Task: estimate the ML-r²SCAN+rVV10 with HSE06 band edges result for RbNdSe2(10-14) on Ho2O2Se(0001) (remark: 4f levels left out).
Answer: valence band offset (RbNdSe2 relative to Ho2O2Se) -0.17 eV

Task: estimate the ML-r²SCAN+rVV10 result for the (331) surface of HgTe (Fm-3m).
Answer: surface energy per unit area 0.42 J/m^2

Task: estimate the ML-HSE06 result for orthorhombic O5PbTi2 (Pmmn, no. 59).
Answer: static dielectric constant κ 26.3

Q: What does ML-r²SCAN+rVV10 with HSE06 band edges give for BaZnO2(0001) on GeSb2Te4(0001)?
A: The valence band offset (BaZnO2 relative to GeSb2Te4) is -1.68 eV.